Values estimated by a neural network (not calculations)

At the ML-r2SCAN+rVV10 level, Ba2MnTe3 [Pnma, #62] shows an electron effective mass of 0.54 electron masses. According to ML-r²SCAN, ZnGaSb2 [I-42d, #122] has a shear modulus of 12.4 GPa. According to ML-r²SCAN, LiTbSe2 [R-3m, #166] (at 300 K) has an isotopically pure lattice thermal conductivity of 2.25 W/(m K). At the ML-HSE level, KSr3Br7 [Cmcm, #63] shows an estimated band gap of 5.37 eV. At the ML-r²SCAN level, the (10-13) facet of Mn2Zn3 [P-3m1, #164] shows a work function of 4.22 eV. According to ML-r²SCAN, a MgSn/SiO2 gate stack (remark: a learned potential made the glass) has a unrelaxed work of separation of 0.83 J/m². At the ML-r2SCAN and r2SCAN+rVV10 level, ordered Hf0.25Ti0.75S2 [R-3m, #166] shows a static dielectric constant of 78. At the ML-r2SCAN+rVV10 with HSE06 band edges level, a NbAs(001) [I4_1md]/Sc4C3(100) [I-43d] Schottky contact (remark: this method failed a lab check) shows an electron barrier of 0.61 eV. At the ML-r²SCAN level, HfB4O8 [C2/c, #15] shows a static dielectric constant of 10.8. At the ML-r2SCAN with hybrid band edges level, a Ba0.7B0.3O1.15 gate dielectric on 4H-SiC (remark: a learned potential made the glass; this method failed a lab check) shows an electron barrier of 0.02 eV. At the ML-r2SCAN+rVV10 with HSE06 band edges level, Im-3m W(110) on F-43m AlP(111)A (remark: this method failed a lab check) shows an electron barrier of 0.68 eV. According to ML-r²SCAN, Mg8AuZn2 [Immm] has a plasma frequency of 5.81 eV. At the ML-r2SCAN+rVV10 with HSE06 band edges level, Fm-3m NdS(100) on C2/m Ga2O3(100) (remark: this method failed a lab check; 4f levels left out) shows an electron barrier of -0.18 eV. According to ML-r²SCAN, a neutral O vacancy in Ba4GaInO8 [Cmmm] (O-rich) has a formation energy of 0.27 eV. At the ML-r²SCAN level, Zr3AlPPt4Rh [Pm, #6] shows a bulk modulus of 192 GPa. According to ML-r2SCAN+rVV10, a two-layer Re3Se4Br slab (remark: this method failed a lab check) has a work of separation of 0.334 J/m².